Approximate values from a learned model.

formula, symmetry, system, method, remark, result
monolayer WSe2 on WSi2(110), -, -, ML-r2SCAN+rVV10 with HSE06 band edges, this method failed a lab check, φBn 0.63 eV
bilayer PbPS3, -, -, ML-r2SCAN+rVV10, this method failed a lab check, separation work 0.255 J/m2
NbTlS, Pnma, "V_S^{0} defect, sulfur chemical potential at its upper limit", ML-r²SCAN, -, ΔEf 3.55 eV
ScTi2N, Cmmm, (100) surface, ML-r²SCAN, -, surface energy σ 1.68 J/m2
ZnF2(110)–Pb(111) interface, -, -, ML-r2SCAN+rVV10, this method failed a lab check, work of interfacial separation per unit area 0.43 J/m2
Sn3Mg6Te2Se7, P-31m, (2-1-12) surface, ML-r2SCAN+rVV10, -, ionisation energy 4.49 eV
I4mm BaSrTi2O6(110) [perovskite (100)] on P42/nmc ZrO2(001), -, -, ML-r2SCAN+rVV10 with HSE06 band edges, -, valence band offset ΔEv (positive if lower in ZrO2) 1.34 eV
La3Br2, C2/m, -, ML-r2SCAN+D4, -, modulus of elasticity in shear 16.7 GPa